AuCoBeO₆ in C2, #5, absolute temperature 300 K
functional: ML-r2SCAN+U
percentage contribution of tunneling to thermal conductivity: 0.7